Predictions of a model fitted to DFT.

Calculations on In0.375Ga0.625As0.375Sb0.625/Hg0.4375Mg0.5625Se0.8125Te0.1875 on GaSb(001) with ML-HSE06 + SOC (remark: this method failed a lab check) yield a valence band offset of the first layer with respect to the second layer of 1.09 eV. With ML-HSE06 + SOC, we obtain for a GaP/In0.3125Al0.125Ga0.5625P heterostructure, (110) orientation, at the in-plane lattice constant of Al0.1875Ga0.8125P (remark: this method failed a lab check) a valence band offset of the first layer with respect to the second layer of -0.15 eV. With ML-HSE06 + SOC, we obtain for an InAs/In0.375Al0.625As0.9375Sb0.0625 heterostructure, (001) orientation, at the in-plane lattice constant of InP (remark: this method failed a lab check) a valence band offset of the first layer with respect to the second layer of 0.34 eV. Calculations on an InAs/In0.6875Ga0.3125As0.6875P0.3125 heterostructure, (001) orientation, at the in-plane lattice constant of GaSb with ML-HSE06 + SOC (remark: this method failed a lab check) yield a valence band offset of the first layer with respect to the second layer of -0.06 eV.